ML estimates.

ML-r2SCAN run on Gd5Si3 on 6H-SiC(000-1) finished: γ_int = 1.60 J/m2
ML-r2SCAN run on Hf2Ga3 on CdSe(0001) finished: γ_int = 0.18 J/m2
ML-r2SCAN run on Pd3B on InAlAs2(001) finished: γ_int = 0.39 J/m2
ML-r2SCAN run on BaSi6 on Si(111), with Ir segregation finished: γ_int = -0.44 J/m2
ML-r2SCAN run on Ir2Si on β-Ga2O3(100) finished: γ_int = 1.25 J/m2
ML-r2SCAN run on Mo3Ge on AlGaN2(10-10) finished: γ_int = 2.10 J/m2
ML-r2SCAN run on ZrZn2 on SiGe(110) finished: γ_int = 0.29 J/m2
ML-r2SCAN run on V2AlC on BP(110) finished: γ_int = 0.99 J/m2
ML-r2SCAN run on YNi3 on Si(111) finished: γ_int = -0.67 J/m2
ML-r2SCAN run on Au3In on ZnTe(110) finished: γ_int = 0.47 J/m2
ML-r2SCAN run on Ca5Si3 on Cd2SeTe(110) finished: γ_int = -1.51 J/m2
ML-r2SCAN run on ScPt on ZnSe(001) finished: γ_int = -0.10 J/m2
ML-r2SCAN run on MoNi3 on H-terminated diamond(111) finished: γ_int = 1.36 J/m2
ML-r2SCAN run on PdTe2 on In2AsP(001) finished: γ_int = 0.56 J/m2
ML-r2SCAN run on WGe2 on Si(110), with Zr segregation finished: γ_int = 0.57 J/m2
ML-r2SCAN run on RuAl on SiGe(001) finished: γ_int = 0.51 J/m2
ML-r2SCAN run on ZrB2 on CdSe(000-1) finished: γ_int = 0.65 J/m2
ML-r2SCAN run on Zr2Ga on CdS(10-10) finished: γ_int = -0.83 J/m2
ML-r2SCAN run on NbSi2 on InP(001) finished: γ_int = 1.31 J/m2
ML-r2SCAN run on TaPt2 on Si(111), with segregated Al finished: γ_int = 0.12 J/m2
ML-r2SCAN run on Nb5Te4 on Si(001) finished: γ_int = 0.82 J/m2
ML-r2SCAN run on MgCu2 on SiGe(001) finished: γ_int = 0.62 J/m2
ML-r2SCAN run on YPt2 on CdSe(10-10) finished: γ_int = -0.01 J/m2
ML-r2SCAN run on PdIn on AlSb(001) finished: γ_int = 0.44 J/m2